# A fitted model's guesses for materials that may not exist (not first-principles results)

ML-r2SCAN+rVV10 run on TaS₂(0001) covered by ZrB₁₂(100), lattice match 2 (remark: this method failed a lab check) finished: separation work = 1.4 J/m^2